Surrogate-model predictions

[surrogate r²SCAN+rVV10] P63/mmc Ti2GaC(0001) on I4122 CdAs2(100) (remark: this method failed a lab check: work of separation): ideal work of separation = 3.22 J m-2
[surrogate r²SCAN+rVV10] VNi₃ (001) [I4/mmm]/RbBr (100) [Fm-3m] (remark: this method failed a lab check: work of separation): ideal work of separation = 0.63 J m-2
[surrogate r²SCAN+rVV10] Cs₂HgO₂ (101) [I4/mmm]/PbTi₃O₇ (001) [P2₁/m]: ideal work of separation = 0.42 J m-2
[surrogate r²SCAN+rVV10] Nb₄AlC₃ (0001) [P6₃/mmc]/Mo₅Si₃ (101) [I4/mcm]: ideal work of separation = 4.42 J m-2
[surrogate r²SCAN+rVV10] MgCu₂ (110) [Fd-3m]/PbTiO₃ (100) [P4mm] (remark: this method failed a lab check: work of separation): ideal work of separation = 1.77 J m-2
[surrogate r²SCAN+rVV10] NiSi₂ (110) [Fm-3m]/DyH₂ (110) [Fm-3m]: ideal work of separation = 2.01 J m-2
[surrogate r²SCAN+rVV10] CuZn (110) in contact with Pt-terminated PtCoO₂ (0001) (delafossite type) (remark: this method has passed no lab check, and failed one on pairs that react): ideal work of separation = 4.76 J m-2
[surrogate r²SCAN+rVV10] CoPt (001) [P4/mmm]/Ba₄As₂O (101) [I4/mmm] (remark: this method failed a lab check: work of separation): ideal work of separation = 1.75 J m-2
[surrogate r²SCAN+rVV10] Pd (111) in contact with Hf-terminated SrHfO₃ (010) (orthorhombic perovskite type) (remark: this method failed a lab check: a work of adhesion's change between two substrates): ideal work of separation = 1.47 J m-2
[surrogate r²SCAN+rVV10] Pm-3m ZrIr3(100) on Fm-3m TiC(100): ideal work of separation = 3.85 J m-2
[surrogate r²SCAN+rVV10] CaF₂ (111) [Fm-3m]/Gd₃BiO₃ (20-1) [C2/m]: ideal work of separation = 1.19 J m-2
[surrogate r²SCAN+rVV10] P63mc ZnS(0001)A on R-3m Bi2Te2S(0001): ideal work of separation = 0.22 J m-2
[surrogate r²SCAN+rVV10] Ca (111) [Fm-3m]/CoSi₂ (111) [Fm-3m]: ideal work of separation = 3.08 J m-2
[surrogate r²SCAN+rVV10] I-42d SiO2(101) on I-42d CuBS2(103): ideal work of separation = 1.99 J m-2
[surrogate r²SCAN+rVV10] PbS (100) [Fm-3m]/HfO₂ (111) [Fm-3m]: ideal work of separation = 0.54 J m-2
[surrogate r²SCAN+rVV10] Ni₂Si (100) [Pnma]/Li₃Sb (100) [Fm-3m] (remark: this method failed a lab check: work of separation): ideal work of separation = 2.01 J m-2
[surrogate r²SCAN+rVV10] HfW₂ (111) [Fd-3m]/Ti (0001) [P6₃/mmc]: ideal work of separation = 5.77 J m-2
[surrogate r²SCAN+rVV10] P63/mmc Pm(0001) on P21/c Co2Al9(101): ideal work of separation = 3.01 J m-2
[surrogate r²SCAN+rVV10] BaZnOS (001) [Cmcm]/ZrMo₂O₈ (20-1) [C2/c]: ideal work of separation = 0.82 J m-2
[surrogate r²SCAN+rVV10] RuAl (100) [Pm-3m]/Au (100) [Fm-3m]: ideal work of separation = 4.15 J m-2
[surrogate r²SCAN+rVV10] WSe₂ (0001) [P6₃/mmc]/Ge (100) [Fd-3m]: ideal work of separation = 0.4 J m-2
[surrogate r²SCAN+rVV10] Pnma HfSi(210) on Pm-3m HoMg(100): ideal work of separation = 2.48 J m-2
[surrogate r²SCAN+rVV10] Nb₅N₆ (10-12) [P6₃/mcm]/KAgO (110) [I4/mmm] (remark: this method failed a lab check: work of separation): ideal work of separation = 1.44 J m-2
[surrogate r²SCAN+rVV10] P3121 AlPO4(10-10) on R-3 MnTiO3(01-12): ideal work of separation = 1.33 J m-2
[surrogate r²SCAN+rVV10] I4/mmm Na4OI2(001) on R-3m MgAl2Se4(0001): ideal work of separation = 0.19 J m-2
[surrogate r²SCAN+rVV10] HfS₂ (0001) [P-3m1]/Ac₂O₃ (01-11) [P-3m1]: ideal work of separation = 0.99 J m-2
[surrogate r²SCAN+rVV10] Sr (0001) [P6₃/mmc]/GeO₂ (100) [P4₂/mnm] (remark: this method failed a lab check: work of separation): ideal work of separation = 2.07 J m-2
[surrogate r²SCAN+rVV10] BaSe₃ (101) [P-42₁m]/Ba₂Bi₂O₅ (10-1) [P2₁/c]: ideal work of separation = 0.66 J m-2
[surrogate r²SCAN+rVV10] SrCuAs (10-10) [P6₃/mmc]/KCl (100) [Fm-3m]: ideal work of separation = 0.43 J m-2
[surrogate r²SCAN+rVV10] LiZn (100) [Fd-3m]/CrSi₂ (10-10) [P6₂22] (remark: this method failed a lab check: work of separation): ideal work of separation = 2.7 J m-2
[surrogate r²SCAN+rVV10] Pb (100) [Fm-3m]/ZrSi₂ (010) [Cmcm]: ideal work of separation = 1.94 J m-2
[surrogate r²SCAN+rVV10] BaAg₅ (0001) [P6/mmm]/RhSi (111) [P2₁3]: ideal work of separation = 2.3 J m-2